- non-crystalline germanium aluminum hafnium tin oxide (Al/(Ge+Al+Hf+Sn) = 0.24, Hf/(Ge+Al+Hf+Sn) = 0.11, Sn/(Ge+Al+Hf+Sn) = 0.07): ML-r2SCAN with HSE06's shift (remark: a learned potential made the glass; this method failed a lab check) n (λ = 633 nm) 1.768
- non-crystalline niobium silicon oxide (Si/(Nb+Si) = 0.27): ML-r2SCAN with HSE06's shift (remark: a learned potential made the glass; this method failed a lab check) n (λ = 633 nm) 1.949
- amorphous Si41Ca25B19Al15 oxynitride with 19% N: ML-r2SCAN with HSE06's shift (remark: a learned potential made the glass; this method failed a lab check) n (λ = 633 nm) 1.662
- non-crystalline SiBON (29.7 at.% Si, 7.4 at.% B, 47.8 at.% O and 15.1 at.% N): ML-r2SCAN with HSE06's shift (remark: a learned potential made the glass; this method failed a lab check) n (λ = 633 nm) 1.582
- amorphous Si66Al34 oxynitride with 23% N: ML-r2SCAN with HSE06's shift (remark: a learned potential made the glass; this method failed a lab check) n (λ = 633 nm) 1.662
- non-crystalline Ge/Si-doped TiO2 (15 cation % Ge and 6 cation % Si): ML-r2SCAN with HSE06's shift (remark: a learned potential made the glass; this method failed a lab check) n (λ = 633 nm) 2.235
- non-crystalline SiBCaON (23.8 at.% Si, 14.7 at.% B, 4.8 at.% Ca, 21 at.% O and 35.7 at.% N): ML-r2SCAN with HSE06's shift (remark: a learned potential made the glass; this method failed a lab check) n (λ = 633 nm) 1.816
- non-crystalline hafnium zirconium lutetium oxide (Zr/(Hf+Zr+Lu) = 0.28, Lu/(Hf+Zr+Lu) = 0.06): ML-r2SCAN with HSE06's shift (remark: a learned potential made the glass; this method failed a lab check) n (λ = 633 nm) 2.118
- amorphous Se56Al44 oxynitride with 40% N: ML-r2SCAN with HSE06's shift (remark: a learned potential made the glass; this method failed a lab check) n (λ = 633 nm) 2.008
- amorphous C44B28Si20N8 at 2.921 g/cm³: ML-r2SCAN with HSE06's shift (remark: a learned potential made the glass; this method failed a lab check) n (λ = 633 nm) 2.91
- non-crystalline aluminum silicon tellurium oxide (Si/(Al+Si+Te) = 0.25, Te/(Al+Si+Te) = 0.1): ML-r2SCAN with HSE06's shift (remark: a learned potential made the glass; this method failed a lab check) n (λ = 633 nm) 1.685
- non-crystalline NbON (33.9 at.% Nb, 29.1 at.% O and 37 at.% N): ML-r2SCAN with HSE06's shift (remark: a learned potential made the glass; this method failed a lab check) n (λ = 633 nm) 2.71
- non-crystalline tin gallium zinc indium oxide (Ga/(Sn+Ga+Zn+In) = 0.32, Zn/(Sn+Ga+Zn+In) = 0.11, In/(Sn+Ga+Zn+In) = 0.09): ML-r2SCAN with HSE06's shift (remark: a learned potential made the glass; this method failed a lab check) n (λ = 633 nm) 2.029
- non-crystalline SiWYON (24.1 at.% Si, 8.6 at.% W, 4.9 at.% Y, 24.3 at.% O and 38.1 at.% N): ML-r2SCAN with HSE06's shift (remark: a learned potential made the glass; this method failed a lab check) n (λ = 633 nm) 2.115
- non-crystalline tin indium magnesium gallium oxide (In/(Sn+In+Mg+Ga) = 0.24, Mg/(Sn+In+Mg+Ga) = 0.17, Ga/(Sn+In+Mg+Ga) = 0.08): ML-r2SCAN with HSE06's shift (remark: a learned potential made the glass; this method failed a lab check) n (λ = 633 nm) 2.026
- non-crystalline magnesium lanthanum oxide (La/(Mg+La) = 0.49): ML-r2SCAN with HSE06's shift (remark: a learned potential made the glass; this method failed a lab check) n (λ = 633 nm) 1.958